Surrogate-model predictions

Within ML-r2SCAN+rVV10, Fm-3m Ir(100) on R-3m KSmS2(0001) (remark: this method failed a lab check: work of separation) is found to have a work of separation per unit area of 0.5 J m⁻².

Within ML-r2SCAN+rVV10, orthorhombic Zr3AlN(021) on top of CsCl-type PrCd(100) is found to have a work of separation per unit area of 2.48 J m⁻².

P6/mmm AlB2(0001) on P4/nmm NaMgAs(001) was studied in ML-r2SCAN+rVV10 (remark: this method failed a lab check: work of separation), where its work of separation per unit area equals 0.69 J m⁻².

trigonal ZrTe2(0001) on top of A15 Cr3Si(111) was studied in ML-r2SCAN+rVV10, where its work of separation per unit area equals 1.54 J m⁻².

Within ML-r2SCAN+rVV10, C40 TaGe2(10-10) on top of tetragonal CuAu(001) is found to have a work of separation per unit area of 3.22 J m⁻².

Pm-3m ScAl3(110) on Fm-3m LaH2(110) was studied in ML-r2SCAN+rVV10, where its work of separation per unit area equals 1.99 J m⁻².

Within ML-r2SCAN+rVV10, the MgB2(10−11)–CoAl(110) interface (remark: this method has passed no lab check, and failed one on pairs that react) is found to have an interface separation energy of 3.32 J m⁻².

Within ML-r2SCAN+rVV10, hexagonal NbN(10-11) on top of cubic ScSe(100) is found to have a work of separation per unit area of 2.45 J m⁻².

hexagonal Tm(10-10) on top of orthorhombic IrGe(011) was studied in ML-r2SCAN+rVV10, where its work of separation per unit area equals 4.32 J m⁻².

tetragonal Ca4As2O(001) on top of tetragonal TlAlF4(001) was studied in ML-r2SCAN+rVV10, where its work of separation per unit area equals 0.54 J m⁻².

orthorhombic NiSi(001) on top of fcc Pb(100) was studied in ML-r2SCAN+rVV10, where its work of separation per unit area equals 1.62 J m⁻².

Within ML-r2SCAN+rVV10, CsCl-type HoHg(100) on top of cubic ZnSe(110) (remark: this method failed a lab check: work of separation) is found to have a work of separation per unit area of 1.96 J m⁻².

marcasite-type NiSb2(010) on top of rhombohedral Y2C(10-14) was studied in ML-r2SCAN+rVV10, where its work of separation per unit area equals 2.14 J m⁻².

monoclinic NbSb2(20-1) on top of trigonal Ta2C(01-11) was studied in ML-r2SCAN+rVV10, where its work of separation per unit area equals 2.5 J m⁻².

Within ML-r2SCAN+rVV10, fcc Cu(100) on top of cubic AgCl(100) (remark: this method failed a lab check: work of separation) is found to have a work of separation per unit area of 1.27 J m⁻².

Within ML-r2SCAN+rVV10, hexagonal PbI2(0001) on top of hexagonal Al5C3N(0001) is found to have a work of separation per unit area of 0.27 J m⁻².

Within ML-r2SCAN+rVV10, hexagonal Hf2S(10-10) on top of cubic PrB6(111) is found to have a work of separation per unit area of 1.59 J m⁻².

Fm-3m NaCl(110) on P21/c Sr2B2O5(100) was studied in ML-r2SCAN+rVV10, where its work of separation per unit area equals 0.45 J m⁻².

Within ML-r2SCAN+rVV10, Pu2C3-type Y2C3(110) on top of cubic BaMoO3(110) is found to have a work of separation per unit area of 2.43 J m⁻².

the β-silicon nitride-type Si3N4(10−10)–Ta(110) interface was studied in ML-r2SCAN+rVV10 (remark: this method failed its lab check), where its interface separation energy equals 3.43 J m⁻².

Within ML-r2SCAN+rVV10, monoclinic V2Se9(110) on top of cubic AlAs(110) is found to have a work of separation per unit area of 0.52 J m⁻².

Within ML-r2SCAN+rVV10, I41/amd Mo2N(001) on Fdd2 Sr3P4(100) (remark: this method failed a lab check: work of separation) is found to have a work of separation per unit area of 2.59 J m⁻².

cubic SrF2(111) on top of rhombohedral KPrS2(0001) was studied in ML-r2SCAN+rVV10, where its work of separation per unit area equals 0.32 J m⁻².

FeB-type ZrGe(010) on top of fcc Pt(100) was studied in ML-r2SCAN+rVV10, where its work of separation per unit area equals 4.66 J m⁻².

F-43m NiMnSb(100) on Pm-3m NbO(100) was studied in ML-r2SCAN+rVV10, where its work of separation per unit area equals 4.01 J m⁻².

Within ML-r2SCAN+rVV10, the Al-terminated LiAlO2(101)–Ti(0001) interface (remark: this method failed a lab check: a work of adhesion's change between two substrates) is found to have an interface separation energy of 2.57 J m⁻².

Within ML-r2SCAN+rVV10, the Ti-terminated Ti2GaC(0001)–Ni(111) interface (remark: this method has passed no lab check, and failed one on pairs that react) is found to have an interface separation energy of 5.37 J m⁻².

Within ML-r2SCAN+rVV10, Be(0001) on MgF2(100) (rutile structure) (remark: this method failed a lab check: a work of adhesion's change between two substrates) is found to have an interface separation energy of 0.26 J m⁻².

Within ML-r2SCAN+rVV10, SiC(110) (F-43m) on top of cubic Na2S(110) is found to have a work of separation per unit area of 1.03 J m⁻².

Within ML-r2SCAN+rVV10, rhombohedral BaSnF6(10-10) on top of scheelite CaWO4(001) is found to have a work of separation per unit area of 0.52 J m⁻².

hexagonal Hf2S(10-10) on top of cubic ZnS(111)A was studied in ML-r2SCAN+rVV10 (remark: this method failed a lab check: work of separation), where its work of separation per unit area equals 1.6 J m⁻².

Within ML-r2SCAN+rVV10, antifluorite Ir2P(100) on top of hexagonal Zr5Ge3(10-10) is found to have a work of separation per unit area of 5.42 J m⁻².